Estimated by a model fitted to DFT

ML-r²SCAN+rVV10 predicts that CuPd(110) on Ta2Si(112) (CuAl2 structure) (remark: this method has passed no lab check, and failed one on pairs that react) has an ideal work of separation of 4 J m-2. ML-r²SCAN+rVV10 predicts that Fd-3m Bi2Sn2O7(110) on Fm-3m SrO(100) has an ideal work of separation of 1 J m-2. ML-r²SCAN+rVV10 gives I4/mmm Rb2CaH4(001) on F-43m GaSb(110) an ideal work of separation of 0.3 J m-2. ML-r²SCAN+rVV10 predicts that Cmcm ZrGe2(001) on F-43m BeSe(110) (remark: this method failed a lab check: work of separation) has an ideal work of separation of 0.5 J m-2. ML-r²SCAN+rVV10 gives P4/mmm NbRu(111) on Fm-3m Mg2Si(111) (remark: this method failed a lab check: work of separation) an ideal work of separation of 3.4 J m-2. ML-r²SCAN+rVV10 predicts that hexagonal Be (0001) with a cubic NiMnSb (100) overlayer has an ideal work of separation of 3 J m-2. ML-r²SCAN+rVV10 gives P2/c LuTaO4(010) on I41/a CaWO4(112) an ideal work of separation of 1.1 J m-2. ML-r²SCAN+rVV10 predicts that orthorhombic Pt₃Ge₂ (100) with a hexagonal WN (0001) overlayer has an ideal work of separation of 4.3 J m-2.